{"formula": "P-42m AgIn5Se8(001) on I-42d CuInTe2(001)", "xc": "ML-r2SCAN+rVV10", "remark": "this method failed a lab check", "work of separation (WoS) [J m⁻²]": 0.3}
{"formula": "C20H22CoN4O8", "sg": "P-1", "xc": "ML-r2SCAN+rVV10", "mh [mₑ]": 22}
{"formula": "MoNi4–4H-SiC(0001) interface", "xc": "ML-r2SCAN with HSE06 band edges", "remark": "this method failed a lab check", "Schottky barrier height for electrons [eV]": 1.5}
{"formula": "CsAs2Se3", "sg": "No. 62", "case": "point defect N_Se", "xc": "ML-r2SCAN+rVV10 with HSE06 band edges", "remark": "further charges may be stable", "(+1/0) donor level above the valence band [eV]": 0.5}